crystal & space group & case & functional & median speed (heat carriers) [km/s] \\
\hline
BaClBr & P4/nmm & at 300 K & ML-r2SCAN+rVV10 & 1.67 \\
Sc$_{6}$CrSn$_{2}$S$_{14}$ & P1 & at 300 kelvin & ML-DFT (r2SCAN) & 2.67 \\